These notes report only estimates from a machine-learned model of what the named methods would give, not calculations or measurements. Some random noise has been added.

Method: estimated r2SCAN+rVV10; property: relaxed work of separation (cost per unit area of detaching the film, with the impurity on the more favourable face); structure: an overlayer of TiN(001) on Ti-ended TiB2(0001) (aluminium diboride structure) with C at a dose of 8.4e14 cm^-2 at the buried interface (remark: this method has passed no lab check, and failed one on pairs that react); value: 1.6 J/m².
The estimated r2SCAN value of the interfacial work of separation (both surfaces relaxed, impurity retained by the one that binds it more strongly) for Cr(110) in contact with anti-CdI2-type Ta2C(0001) across an interface containing 1.2e15 F atoms per square centimetre (remark: not checked against measurements) is about 1.0 J/m2.
As for an overlayer of Ru(0001) on ZrO2(-111) (baddeleyite structure) with N at a dose of 1.4e15 cm^-2 at the buried interface (remark: not checked against measurements), the separation energy per unit area (after relaxation, impurity kept on the side that minimizes the energy) with estimated r2SCAN comes out at 0.2 J/m².
The estimated r2SCAN work of separation (relaxed, with the impurity staying on whichever surface gives the lower energy) for an overlayer of Au(001) on TaB(101) (CrB structure) with 6.4 atoms/nm² of S at the buried interface (remark: not checked against measurements) is 0.12 J/m².
Within the estimated r2SCAN+rVV10 approximation, the work of separation for CuAu(101) in contact with Nb2C(01-11) (anti-CdI2 structure) across an interface containing P at 9.4 atoms per nm² (remark: this method has passed no lab check, and failed one on pairs that react) takes the value about 1.54 J/m2.
What does estimated r2SCAN give for the relaxed separation work of NiAl(110) deposited over C at 12.2 atoms per nm² on MoC(10-10) (tungsten carbide structure) (remark: not checked against measurements)? 2.4 J/m2.
The relaxed film-substrate work of separation that estimated r2SCAN+rVV10 assigns to TaN-ended ε-Fe2N-type Ta2N(-12-11) covered first with 6.9 atoms/nm² of Zr and then with Co(0001) (remark: this method has passed no lab check, and failed one on pairs that react) is 3.24 J/m².
Question: For the Pt(111)/Ni2B(101) (CuAl2 structure) interface after the addition of 1/2 ML of H (remark: this method has passed no lab check, and failed one on pairs that react), what is the relaxed film-substrate work of separation in estimated r2SCAN+rVV10? Answer: 3.5 J/m².
